# Values estimated by a neural network (not calculations)

Y₃AlO₆ [No. 36], P dopant on an O site; ML-HSE (remark: further charges may be stable); transition level above valence band (0/-1) 2.98 eV